Estimates, from a fitted model

# ML-estimated Vickers hardness [GPa]
CaSe0.94S0.06 = 2.08
rubidium praseodymium silver selenide (RbPr2AgSe4) = 1.82
As1.93O6Pb0.93Ru0.07Ta0.01Ti0.07 = 4.36
TaGe3 = 7.0
La2In6Co3Te12Se3 = 1.96
Hf0.2Ni2Sn2.8 intermetallic = 4.92
thulium zirconium silicide (Tm2Zr3Si4) = 8.8
Ce2GeIrP2 = 6.0
yttrium rhodium oxide (YRh3O) = 6.2
Cu2S2Se2SnZn = 2.84
C2SiZr3 = 5.5
Mn3C2 = 16.4
CN2Sc = 7.3
FeNiSnY intermetallic = 5.01
AgTe4Pt0.1Au0.9 = 1.41
neodymium aluminum silicide (NdAl1.5Si0.5) = 5.6
Fe2.98Pd0.2Sn0.8 intermetallic = 4.16
Al6B4O21PrSm3 = 11.8
barium holmium oxide (BaHoO3) = 5.5
ErSSe2 = 2.29
zirconium titanium boride (Zr0.61Ti0.39B2) = 23.2
calcium magnesium phosphide (Ca2MgP2) = 5.1
TaMoWBr = 4.33
aluminum manganese antimonide (AlMnSb) = 3.37
Ti0.86V0.14C = 31.7
As2CeNaSe6 = 1.49
Ta3W7 intermetallic = 6.5
gadolinium oxide (GdO) = 7.3
yttrium scandium hydride (Y0.8Sc0.2H1.88) = 4.29
Fe2Rh5Si = 4.73
gallium germanide (GaGe2) (Pa-3) = 4.29
strontium silver lithium oxide (SrAg1.9Li0.1O2) = 2.61